Estimates for ideal, clean interfaces

Task: estimate the estimated r2SCAN+rVV10 result for a film of Zr (10-11) on VN (100).
Answer: W$_{sep}$ 3.5 J m⁻²

Q: What does estimated r2SCAN+rVV10 give for a film of cubic CdSe (100) on HfPdSn (100)?
A: The W$_{sep}$ is 1.9 J m⁻².

Q: What does estimated r2SCAN+rVV10 give for P42/mnm MgF2(100) on P3221 SiO2(10-11)?
A: The W$_{sep}$ is 1.7 J m⁻².

Task: estimate the estimated r2SCAN+rVV10 result for a film of HoHg (111) on Nb$_{2}$AlC (0001).
Answer: W$_{sep}$ 3.3 J m⁻²

Task: estimate the estimated r2SCAN+rVV10 result for a film of Pb$_{2}$ZrTiO$_{6}$ (100) [perovskite (110)] on LaLuO$_{3}$ (100).
Answer: W$_{sep}$ 2.7 J m⁻²

Task: estimate the estimated r2SCAN+rVV10 result for a film of A15 W (100) on ZrGe (010).
Answer: W$_{sep}$ 4.3 J m⁻²

Q: What does estimated r2SCAN+rVV10 give for P63/mmc Ti3Al(10-10) on Pnma PdGe(011)?
A: The W$_{sep}$ is 3 J m⁻².

Task: estimate the estimated r2SCAN+rVV10 result for a film of Cu (111) on Os (10-11).
Answer: W$_{sep}$ 4.5 J m⁻²

Task: estimate the estimated r2SCAN+rVV10 result for a film of SnS$_{2}$ (0001) on Ge (111).
Answer: W$_{sep}$ 0.5 J m⁻²

Q: What does estimated r2SCAN+rVV10 give for a film of cubic TaN (100) on TbZn (100)?
A: The W$_{sep}$ is 2.8 J m⁻².

Task: estimate the estimated r2SCAN+rVV10 result for a film of TmTl (111) on K$_{2}$O (110) (remark: this method failed a lab check: work of separation).
Answer: W$_{sep}$ 1.5 J m⁻²

Task: estimate the estimated r2SCAN+rVV10 result for Fm-3m PbSe(100) on R-3m RbHoSe2(0001).
Answer: W$_{sep}$ 0.2 J m⁻²

Q: What does estimated r2SCAN+rVV10 give for a film of Nb$_{3}$B$_{2}$ (111) on La$_{2}$Si$_{2}$O$_{7}$ (001) (remark: this method failed a lab check: work of separation)?
A: The W$_{sep}$ is 1.7 J m⁻².

Q: What does estimated r2SCAN+rVV10 give for P63/mmc Ti2GaC(0001) on C2/m Ga4GeO8(001) (remark: this method failed a lab check: work of separation)?
A: The W$_{sep}$ is 4.3 J m⁻².

Q: What does estimated r2SCAN+rVV10 give for La(001) on TiSi2(001) (C54 structure) (remark: this method has passed no lab check, and failed one on pairs that react)?
A: The W$_{sep}$ is 2.3 J m⁻².

Q: What does estimated r2SCAN+rVV10 give for a film of La$_{2}$O$_{2}$Se (0001) on SrF$_{2}$ (111)?
A: The W$_{sep}$ is 1.3 J m⁻².